triclinic C9H10N2S [P-1]
functional: ML-r²SCAN+rVV10
elastic constant (C44): 6.2 GPa

cubic AgCl6Cs2Y [Fm-3m]
functional: ML-r²SCAN+rVV10 shifted to the HSE06 gap
refractive index at long wavelengths: 1.75

monoclinic O6SiZr2 [P21/c]
functional: ML-r2SCAN
net magnetic moment: 0.000 μB per atom

tetragonal Eu2MoO8Pb [I-4]
functional: ML-r2SCAN
electron density of states mass: 8.1 m_e

monoclinic CoCuFeNiO4 [P21/m]
functional: ML-r²SCAN+U
elastic constant (C11): 249 GPa

tetragonal Si2Y2Zn [P4/mbm]
functional: ML-r2SCAN
reflectance (450 nm): 50.9 %

rhombohedral BiLaSe3 [R3m]
functional: ML-r²SCAN+rVV10
highest longitudinal phonon frequency at gamma: 200 cm-1

orthorhombic CrNi3O2Se2 [Cmm2]
functional: ML-r2SCAN
log moment slope with log volume: 0.87

monoclinic C4Sc5Ta [C2/m]
functional: ML-r2SCAN
Young's modulus: 232 GPa

rhombohedral B3Fe3Ni [R-3]
functional: ML-r2SCAN
states at Fermi level with spin-orbit coupling: 0.473 per eV per atom

orthorhombic As9Se10Y3 [Ibca]
functional: ML-r2SCAN
elastic constant (C12): 19 GPa

tetragonal AgCaNiS4Si [I-4], antisite Ca on the Ag sublattice (Ca_Ag), in the growth that favours it most
functional: ML-r²SCAN+rVV10 with HSE06 band edges
remark: further charges may be stable
formation energy with Fermi level at valence band top (charge 0): 2.18 eV